The following values are all machine-learning estimates of the named functional's results, rather than calculations or measurements. Some random noise has been added.

Using surrogate r2SCAN, we find that the segregation energy (best interface site versus semiconductor bulk, negative values favour pile-up) for a substitutional Te atom at the buried interface of Y-covered Si(111) (remark: an idealized interface) is -4.1 eV.
The value we adopt for the surrogate HSE06 incremental binding energy (separate cluster and interstitial minus the combined complex, all neutral) of the ZnV cluster in diamond cubic Si (#227) with one F atom in an interstitial position attached is about 3.1 eV.
Going by surrogate r2SCAN, the bulk-to-interface transfer energy (dopant energy at the best interface site minus that in the semiconductor) for the Li_i defect at the interface of Sn on Ge(111) (remark: an idealized interface) should be about -0.5 eV.
The surrogate r2SCAN result for the interfacial segregation energy (energy at the preferred interface site, taking the semiconductor interior as zero) of the Ni₂Ge (Co2Si type)/Ge(100) interface with Nb at an interstitial site (remark: an idealized interface) is -2.5 eV.
Surrogate HSE06 puts the E_b (> 0 is attractive) for neutral pair from neutral constituents for a vacancy–Se defect pair (Va_Zn–Se_S) in cubic ZnS at 0.76 eV.
Going by surrogate r2SCAN, the interfacial dopant segregation energy for Y₅Ge₃ on Si(100) with one C atom in place of a host Si atom at the interface (remark: an idealized interface) should be -0.8 eV.
We consider Ba replacing Cd neighboring O replacing Te in cubic CdTe, for which the surrogate HSE06 complex binding energy (positive = bound) for neutral pair from neutral constituents is 1.4 eV.
The surrogate r2SCAN interface segregation energy (referenced to the dopant inside the semiconductor, negative if the best interface site attracts it) for substitutional Zn on the Ge site at the junction of Mo (bcc) and Ge(110) (remark: an idealized interface) is about -1.51 eV.
Surrogate HSE06 binding energy (positive if they attract) (between neutral defects) for the Ru–Sb complex (RuZn–SbZn) in zinc-blende ZnTe: 0.6 eV.
When W at an interstitial site held at a vacancy with four S on neighbouring lattice sites in Si (elemental silicon) is treated with surrogate HSE06, the interstitial trapping energy (energy before capture minus energy after, neutral charge states throughout) is 0.7 eV.
Surrogate HSE06 cluster binding energy (isolated neutral vacancy and dopants minus the neutral cluster) for a complex of one vacancy and two Sb and two Se on adjoining lattice sites in Ge: 7.3 eV.
Surrogate HSE06 | the Ni-H pair (Ni<sub>i</sub>–H<sub>O</sub>) in m-hafnium oxide | pair binding energy (positive means attraction) for neutral pair from neutral constituents | 2.4 eV
As for C on Si's site next to interstitial W in zinc-blende SiGe (F-43m, an ordered alloy), the complex binding energy for neutral defects (positive if bound) with surrogate HSE06 comes out at 0.2 eV.
With the surrogate r2SCAN functional, the segregation energy (best interface site versus semiconductor bulk, negative values favour pile-up) for substitutional Al at the interface of Ga on Si(110) (remark: an idealized interface) works out to -0.7 eV.
At the surrogate r2SCAN level, the segregation energy per dopant atom for the HfH₂ (relaxed from COD 2310961)/Si(111) heterointerface hosting H at an interstitial site (remark: an idealized interface) is -1.8 eV.
Note on a substitutional Bi atom at the plane of contact between HfSi₂ and Ge(110) (remark: an idealized interface): best-site segregation energy (interface minus semiconductor interior) with surrogate r2SCAN is about -1.4 eV.
